According to ML-DFT-r2SCAN, K$_5$MgZrRh$_2$F$_{19}$ [P$\bar{1}$, #2] has a m$_e$* of 33 mₑ.
At the ML-r2SCAN+rVV10 with HSE06 band edges level, CuAu(101) on WO3(010) (monoclinic tungsten trioxide structure) shows an electron barrier height of 0.1 eV.